Rough figures, taken from calculations and perturbed at random

When a V_Si vacancy in 3C-SiC is calculated with approximate HSE06 (remark: v_Si can rearrange into a lower defect), the 0/-1 level relative to the VBM is 1.43 eV.
We ran approximate HSE06 on Ga on Hf's site next to W on Hf's site in Hf0.5Zr0.5O2 in hafnia's polar orthorhombic form, with Hf and Zr in alternate (001) planes (remark: some electrons of Ga_Hf–W_Hf(-4) may be the host's own; a level of Ga_Hf–W_Hf may be missing) and found that its (-2/-4) level measured from the valence band maximum is 5.22 eV.
When N occupying one As site directly beside one H atom in an interstitial position in zinc-blende GaAs is calculated with approximate HSE06 (remark: the host may rearrange around N_As–H_i(-1)), the position of the 0/-1 level above the VBM is 0.54 eV.
We ran approximate HSE06 on Ti on the Al sublattice adjacent to a single Y atom replacing Al in α-Al2O3 and found that its +1/0 level, VBM-referenced is 4.22 eV.
We ran approximate HSE06 on the O vacancy beside substitutional N on the O sublattice in rutile GeO2 [P42/mnm] and found that its transition level above valence band (+1/-1) is 3.44 eV.
When the Ca_Ga substitutional defect and P occupying one N site side by side in wurtzite GaN is calculated with approximate HSE06 (remark: Ca_Ga–P_N(+5) can rearrange into a lower defect; Ca_Ga–P_N(+5) may not be converged; Ca_Ga–P_N can rearrange into a lower defect), the transition level for +5/+1 relative to the VBM is 0.89 eV.
When the first-neighbour pair formed by N on the O sublattice and substitutional Sn on the Hf site in baddeleyite-type HfO2 is calculated with approximate HSE06 (remark: some electrons of N_O–Sn_Hf(-3) may be the host's own), the location of ε(-1/-3) above the valence band edge is 5.53 eV.